Rough figures, taken from calculations and perturbed at random.

Estimated E_CBM - E(0/−) for a nearest-neighbor C_As–Be_Al pair in B3 aluminum arsenide (remark: Be_Al–C_As(0) may not be converged) (approximate HSE06): 1.82 eV.
Applied to a nearest-neighbor Cᵢ–Si_C pair in 4H-silicon carbide (remark: Si_C–C_i(+2) has rearranged away from the named sites), approximate HSE06 gives the E_CBM - E(2+/0) as 0.6 eV.
Estimated donor ionization energy (+/0) for a nearest-neighbor S_C–N_C pair in 4H-silicon carbide (P6₃mc, #186) (approximate HSE06): 0.11 eV.
We report the approximate HSE06 E_CBM - E(0/−) for a nearest-neighbor Hᵢ–Si_C pair in diamond (carbon) (remark: Si_C–H_i(0) is lower with its parts further apart) as about 1.4 eV.
Estimated E_CBM - E(0/−) for a nearest-neighbor Hᵢ–Li_Ga pair in wurtzite gallium nitride (approximate HSE06): 2.6 eV.
